# Learned estimates of DFT results for known or invented materials (not simulated directly)

ML-r2SCAN+rVV10 predicts that GeTaSe₄ (space group C2/m, monoclinic) has a reflectance at a wavelength of 550 nm of 35.2 %. ML-r2SCAN+rVV10 gives Sn₂SSe (space group R-3m, rhombohedral) a reflectance at a wavelength of 550 nm of 61.9 %. ML-r²SCAN predicts that Nb₁₀AlVAg₃ (space group Ibam, orthorhombic) has a reflectance at a wavelength of 550 nm of 60.7 %. ML-r²SCAN gives Hf4ScMn4Al3Zn3Ni (space group R3m) a reflectance at a wavelength of 550 nm of 51.2 %. ML-r²SCAN predicts that Sr2HfIrSi2 (space group P-4m2) has a reflectance at a wavelength of 550 nm of 40.0 %. ML-r²SCAN predicts that Y2Mg7 (space group Cmcm) has a reflectance at a wavelength of 550 nm of 67.3 %. ML-r²SCAN gives Gd₄HfV₆B₃N₆ (space group Amm2, orthorhombic) a reflectance at a wavelength of 550 nm of 47.1 %. ML-r²SCAN gives Sc₅Sb₄As (space group I4/mmm, tetragonal) a reflectance at a wavelength of 550 nm of 43.3 %. ML-r²SCAN predicts that YZn₂P (space group I4/mmm, tetragonal) has a reflectance at a wavelength of 550 nm of 54.2 %. ML-r²SCAN predicts that CeY₉B₅ (space group Pnn2, orthorhombic) has a reflectance at a wavelength of 550 nm of 46.9 %. ML-r²SCAN gives NbPdIr (space group P-6m2, hexagonal) a reflectance at a wavelength of 550 nm of 55.2 %. ML-r²SCAN predicts that LaMgSn (space group Pnma) has a reflectance at a wavelength of 550 nm of 48.8 %. ML-r²SCAN gives Co₅ZnSi (space group Cmcm, orthorhombic) a reflectance at a wavelength of 550 nm of 58.3 %. ML-r²SCAN predicts that Ni₃Ta₄Al₄ (space group Immm, orthorhombic) has a reflectance at a wavelength of 550 nm of 53.3 %. ML-r²SCAN predicts that Pd6As2Sb (space group C2/m) has a reflectance at a wavelength of 550 nm of 56.5 %. ML-r²SCAN gives VZr₂Ir (space group Fm-3m, cubic) a reflectance at a wavelength of 550 nm of 51.7 %. ML-r²SCAN gives Sr₃Li₃Al₇Ag₉ (space group Cm, monoclinic) a reflectance at a wavelength of 550 nm of 60.6 %. ML-r²SCAN gives Hf₄Ag₃ (space group R-3m, rhombohedral) a reflectance at a wavelength of 550 nm of 54.5 %. ML-r²SCAN gives Pr₄Te₃Se (space group P6/mmm, hexagonal) a reflectance at a wavelength of 550 nm of 19.7 %. ML-r²SCAN predicts that BaLa₃Fe₈ (space group R3m, rhombohedral) has a reflectance at a wavelength of 550 nm of 55.4 %. ML-r²SCAN predicts that Ni₆Sn₂S (space group P-62m, hexagonal) has a reflectance at a wavelength of 550 nm of 54.8 %. ML-r²SCAN predicts that Ta₂Pt (space group I4/mcm, tetragonal) has a reflectance at a wavelength of 550 nm of 56.4 %. ML-r²SCAN gives YIr₆Sn₄ (space group P-6m2, hexagonal) a reflectance at a wavelength of 550 nm of 50.2 %. ML-r²SCAN gives YRhCuFe (space group Pmmm, orthorhombic) a reflectance at a wavelength of 550 nm of 56.8 %. ML-r²SCAN gives YAuZn₂Ga (space group Imm2, orthorhombic) a reflectance at a wavelength of 550 nm of 50.4 %. ML-r²SCAN gives Ca₂B₆Sn (space group C2/m, monoclinic) a reflectance at a wavelength of 550 nm of 40.7 %. ML-r²SCAN predicts that Ba8NiAg2 (space group I4mm) has a reflectance at a wavelength of 550 nm of 54.2 %. ML-r²SCAN gives Mg₇Fe₃Ag₅Pt₁₈ (space group Cmce, orthorhombic) a reflectance at a wavelength of 550 nm of 62.1 %. ML-r²SCAN predicts that YNiCuSn₂ (space group P4/nmm, tetragonal) has a reflectance at a wavelength of 550 nm of 47.1 %. ML-r²SCAN predicts that Nb₂S₅Ge₅ (space group Cmcm, orthorhombic) has a reflectance at a wavelength of 550 nm of 42.6 %. ML-r²SCAN predicts that LaMg₅Cd₂ (space group Immm, orthorhombic) has a reflectance at a wavelength of 550 nm of 68.4 %. ML-r²SCAN predicts that Rb3F (space group P21/m) has a reflectance at a wavelength of 550 nm of 46.2 %.